ML-DFT (r2SCAN) predicts that Y3Mg6V8Ni12Rh3W in R-3m has an imaginary part of the interband dielectric function at 1.25 eV of 39.0.
ML-DFT (r2SCAN) gives Sr2Si4PdRh3 in Ima2, orthorhombic an imaginary part of the interband dielectric function at 1.25 eV of 26.6.
ML-r2SCAN+U gives PrCo3Ru4O12 in Im-3, cubic an imaginary part of the interband dielectric function at 1.25 eV of 5.36.
ML-DFT (r2SCAN) gives Y2NbRu5Si2 in P4/mbm an imaginary part of the interband dielectric function at 1.25 eV of 15.9.
ML-DFT (r2SCAN) gives Fe3PdSi3 in P63/mmc, hexagonal an imaginary part of the interband dielectric function at 1.25 eV of 28.1.
ML-DFT (r2SCAN) predicts that Ca2Al10Co3Rh9 in Pca21 has an imaginary part of the interband dielectric function at 1.25 eV of 31.3.
ML-DFT (r2SCAN) predicts that Hf7S8 in C2/m has an imaginary part of the interband dielectric function at 1.25 eV of 32.8.
ML-DFT (r2SCAN) predicts that ScCuSi in P63/mmc has an imaginary part of the interband dielectric function at 1.25 eV of 32.8.
ML-DFT (r2SCAN) predicts that ScCu6Zn6 in Immm has an imaginary part of the interband dielectric function at 1.25 eV of 32.4.
ML-DFT (r2SCAN) predicts that La6CoRhN2 in R3, rhombohedral has an imaginary part of the interband dielectric function at 1.25 eV of 22.6.
ML-r2SCAN+U gives FNi7O12 in Im-3, cubic an imaginary part of the interband dielectric function at 1.25 eV of 12.0.
ML-DFT (r2SCAN) gives PrNiSb in P63/mmc, hexagonal an imaginary part of the interband dielectric function at 1.25 eV of 22.3.
ML-DFT (r2SCAN) predicts that Ca2Ti4Al21Co3 in P42/mcm, tetragonal has an imaginary part of the interband dielectric function at 1.25 eV of 32.0.
ML-DFT (r2SCAN) predicts that Pd3CuIn in Cmcm, orthorhombic has an imaginary part of the interband dielectric function at 1.25 eV of 20.2.
ML-DFT (r2SCAN) predicts that Hf2GaAl5 in Pbam has an imaginary part of the interband dielectric function at 1.25 eV of 17.8.
ML-DFT (r2SCAN) gives Al2FeSn in Fm-3m, cubic an imaginary part of the interband dielectric function at 1.25 eV of 34.3.
ML-r2SCAN+rVV10 predicts that La2Bi2PtS3 in P2/c, monoclinic has an imaginary part of the interband dielectric function at 1.25 eV of 7.7.
ML-DFT (r2SCAN) gives Zr5Pt3 in P63/mcm, hexagonal an imaginary part of the interband dielectric function at 1.25 eV of 33.2.
ML-DFT (r2SCAN) gives Zr2RuZn3 in R-3m, rhombohedral an imaginary part of the interband dielectric function at 1.25 eV of 30.1.
ML-DFT (r2SCAN) predicts that Sr2MnGa2 in C2/m has an imaginary part of the interband dielectric function at 1.25 eV of 22.9.
ML-DFT (r2SCAN) gives CaNiPdSn in F-43m, cubic an imaginary part of the interband dielectric function at 1.25 eV of 14.3.
ML-DFT (r2SCAN) gives HfTiGaRh in P4mm, tetragonal an imaginary part of the interband dielectric function at 1.25 eV of 31.0.
ML-DFT (r2SCAN) predicts that Sc12V5ZnSnPd5 in P63/mmc, hexagonal has an imaginary part of the interband dielectric function at 1.25 eV of 29.0.
ML-DFT (r2SCAN) predicts that Sc4CuAgIn2 in R-3m has an imaginary part of the interband dielectric function at 1.25 eV of 18.0.
ML-DFT (r2SCAN) predicts that In4Si3 in R-3m, rhombohedral has an imaginary part of the interband dielectric function at 1.25 eV of 35.2.
ML-DFT (r2SCAN) predicts that ScNbSb in I4/mmm has an imaginary part of the interband dielectric function at 1.25 eV of 25.3.
ML-DFT (r2SCAN) gives Sc6Zn3In3Ir2Pd4 in P-62m, hexagonal an imaginary part of the interband dielectric function at 1.25 eV of 25.5.
ML-DFT (r2SCAN) predicts that ScNiCoB2 in I-4m2, tetragonal has an imaginary part of the interband dielectric function at 1.25 eV of 26.8.
ML-DFT (r2SCAN) predicts that Zr3Ru4P4 in Immm has an imaginary part of the interband dielectric function at 1.25 eV of 24.5.
ML-DFT (r2SCAN) predicts that NiRhSn2 in Pnnm, orthorhombic has an imaginary part of the interband dielectric function at 1.25 eV of 23.7.
ML-DFT (r2SCAN) predicts that V3Ir2Ge3 in P-62m, hexagonal has an imaginary part of the interband dielectric function at 1.25 eV of 37.0.
ML-DFT (r2SCAN) predicts that Ta4SiC2N in P-6m2, hexagonal has an imaginary part of the interband dielectric function at 1.25 eV of 36.0.